Estimates from a network trained on simulations for known or invented materials (not calculations):

With ML-r²SCAN with HSE06 band edges, we obtain for Fe on Sr's site in SrRh2S4 (Pnma) (remark: further charges may be stable) a transition level above valence band (+1/0) of 0.33 eV.
With ML-r²SCAN with HSE06 band edges, we obtain for a scandium atom occupying a magnesium lattice site in magnesium zinc sulfide (MgZnS₂) (P4̄m2, #115) (remark: further charges may be stable) a transition level above valence band (+1/0) of 3.27 eV.
With ML-hybrid DFT (HSE06), we obtain for H on Se's site in Y2TeSe2 (Immm) (remark: further charges may be stable) a transition level above valence band (+1/0) of 1.73 eV.
Calculations on a tungsten atom occupying a tantalum lattice site in natrotantite (Na₂Ta₄O₁₁) with ML-r²SCAN with HSE06 band edges (remark: further charges may be stable) yield a transition level above valence band (+1/0) of 3.95 eV.
Calculations on a selenium vacancy in potassium zinc zirconium selenide (K₂ZnZrSe₄) (Fddd, #70) with ML-hybrid DFT (HSE06) (remark: further charges may be stable) yield a transition level above valence band (+1/0) of 1.64 eV.
With ML-hybrid DFT (HSE06), we obtain for a nitrogen atom occupying an oxygen lattice site in palmierite (K₂Pb(SO₄)₂) (remark: further charges may be stable) a transition level above valence band (+1/0) of 1.70 eV.
With ML-r²SCAN with HSE06 band edges, we obtain for a chlorine atom occupying a sulfur lattice site in rubidium magnesium zinc sulfide (Rb₂MgZn₂S₄) (C2/m, #12) (remark: further charges may be stable) a transition level above valence band (+1/0) of 3.11 eV.
With ML-r²SCAN+rVV10 with HSE06 band edges, we obtain for a tellurium antisite on the cadmium site in Cd₄TeS₃ (R3m, #160) (remark: further charges may be stable) a transition level above valence band (+1/0) of 0.06 eV.
With ML-hybrid DFT (HSE06), we obtain for S vacancy in AgGaGeS4 (P1) (remark: further charges may be stable) a transition level above valence band (+1/0) of 0.78 eV.
With ML-hybrid DFT (HSE06), we obtain for a strontium atom occupying a silver lattice site in AgNO₃ (R3c, #161) (remark: further charges may be stable) a transition level above valence band (+1/0) of 3.01 eV.
Calculations on Na on Nb's site in Na3NbS4 (P-43m) with ML-hybrid DFT (HSE06) (remark: further charges may be stable) yield a transition level above valence band (+1/0) of 1.15 eV.
With ML-DD-RSH-CAM, we obtain for interstitial hydrogen in K₂PoI₆ (P2₁/c, #14) (remark: further charges may be stable) a transition level above valence band (+1/0) of 1.81 eV.
Calculations on a chlorine atom occupying a sulfur lattice site in lead sulfide (PbS₂) (I4̄2d, #122) with ML-r²SCAN with HSE06 band edges (remark: further charges may be stable) yield a transition level above valence band (+1/0) of 1.11 eV.
With ML-r²SCAN with HSE06 band edges, we obtain for interstitial thallium in Tl₂SiO₅ (C2/c, #15) (remark: further charges may be stable) a transition level above valence band (+1/0) of 1.87 eV.
Calculations on interstitial hydrogen in scandium niobium oxide (ScNbO₄) (P2/c, #13) with ML-r²SCAN with HSE06 band edges (remark: further charges may be stable) yield a transition level above valence band (+1/0) of 4.29 eV.
With ML-hybrid DFT (HSE06), we obtain for a copper atom occupying an indium lattice site in InClF₂ (P3̄m1, #164) (remark: further charges may be stable) a transition level above valence band (+1/0) of 0.01 eV.